Values estimated by a neural network for known or invented materials (not simulated directly).

Crystal, Space group, Case, Functional, Result
ZrNi6Ge6, P6/mmm, (20-21) surface, an ML model of the study of adsorption in HSE06+D4 (starting from r²SCAN's structures), HSE06-D4 Ead of F -1.53 eV
(102) Ho₅NiSb₂ surface, P4₁, -, ML-r2SCAN, E_ads of NH₃ (r2SCAN) -1.20 eV
(110) Hf₂RhOs surface, Fm-3m, -, an ML model of the study of adsorption in HSE06+D4 (starting from r²SCAN's structures), energy of adsorption of CO from the D4-corrected HSE06 hybrid functional -2.58 eV
Li3GdCl6, P-421c, (110) surface, an ML model of the study of adsorption in HSE06+D4 (starting from r²SCAN+rVV10's structures), HSE06-D4 Ead of S 0.93 eV
(001) PdPt₂Cu surface, Imma, -, an ML model of the study of adsorption in HSE06 (starting from r²SCAN's structures), ΔE_H* (HSE06) -0.68 eV
(102) CoNiAu₂ surface, P4/mmm, -, an ML model of the study of adsorption in HSE06 (starting from r²SCAN's structures), adsorption energy E_ads of NH₃ calculated with the HSE06 hybrid functional -0.86 eV
LaAgSb2O5, Pca21, (100) surface, ML-r2SCAN, E_ads of HCOO (r2SCAN) -0.80 eV
(001) NbPt₇ surface, Pmma, -, ML-r2SCAN, r²SCAN adsorption energy of O 1.14 eV
(311) CuGeSb surface, Fdd2, -, ML-r2SCAN, E_ads of CO (r2SCAN) -0.65 eV
(111) NiAuB surface, P4/nmm, -, ML-RPBE, DFT-RPBE adsorption energy E_ads of N 0.21 eV
(11-20) Pd₂Al₃ surface, P-3m1, -, an ML model of the study of adsorption in HSE06+D4 (starting from r²SCAN's structures), energy of adsorption of COOH from the D4-corrected HSE06 hybrid functional -1.40 eV
(112) Be₄Pd₄W₃C₇ surface, Cmcm, -, ML-RPBE, DFT-RPBE adsorption energy E_ads of N -0.60 eV
BaThN2, P4/nmm, (001) surface, an ML model of the study of adsorption in HSE06+D4 (starting from r²SCAN's structures), HSE06-D4 Ead of H -0.38 eV
Sr11Zn14PdPt12, Cmcm, (112) surface, ML-RPBE, DFT-RPBE adsorption energy E_ads of O -0.72 eV
UNi4As2, P42/mnm, (211) surface, ML-RPBE, DFT-RPBE adsorption energy E_ads of C 2.22 eV
Pd3CuGa3, Pmmn, (001) surface, ML-RPBE, DFT-RPBE adsorption energy E_ads of N 1.44 eV
IrCo4Al, C2/m, (310) surface, ML-RPBE, DFT-RPBE adsorption energy E_ads of O -0.21 eV
Zn2Mo(CN)8, I4/mcm, (211) surface, ML-RPBE, RPBE Ead(CO) -0.79 eV
Ir3Ag13Sb16, P2/m, (102) surface, ML-RPBE, RPBE Ead(OH) 0.29 eV
(001) YZnGa₂ surface, Cmcm, -, ML-RPBE, DFT-RPBE adsorption energy E_ads of H -0.10 eV
(111) MnNi₃ surface, Pm-3m, -, ML-RPBE, DFT-RPBE adsorption energy E_ads of Cl -1.13 eV
(001) Ba₄SbN₄ surface, C2, -, ML-r2SCAN, r²SCAN adsorption energy of O -0.93 eV
(001) Rh₂B surface, I4/mcm, -, ML-RPBE, DFT-RPBE adsorption energy E_ads of N -0.48 eV
(101) Pd₅Cu₄ surface, I4/mmm, -, ML-RPBE, RPBE Ead(CH₃) 0.87 eV
(01-12) Mg₂HfN₂ surface, R-3m, -, ML-r2SCAN, E_ads of COOH (r2SCAN) -2.20 eV
(110) Pd₂AgBi surface, Fm-3m, -, an ML model of the study of adsorption in HSE06 (starting from r²SCAN's structures), ΔE_H* (HSE06) -0.29 eV
(10-14) Pa₂Co₃Ga surface, P-3m1, -, ML-r2SCAN, r²SCAN adsorption energy of H -0.76 eV
(0001) Ti₂Fe₃P surface, P6₃/mmc, -, an ML model of the study of adsorption in HSE06+D4 (starting from r²SCAN's structures), energy of adsorption of CO from the D4-corrected HSE06 hybrid functional -2.68 eV
La2Ir, Cmcm, (010) surface, ML-r2SCAN, E_ads of CO (r2SCAN) -1.94 eV
SrMgAu, Pnma, (100) surface, ML-r2SCAN, E_ads of NH₃ (r2SCAN) -0.80 eV
(11-21) ScSi₂ surface, P6₄22, -, an ML model of the study of adsorption in HSE06+D4 (starting from r²SCAN's structures), HSE06-D4 Ead of H -0.41 eV
Li7Hg2, P-3m1, (01-12) surface, ML-r2SCAN, r²SCAN adsorption energy of O -2.40 eV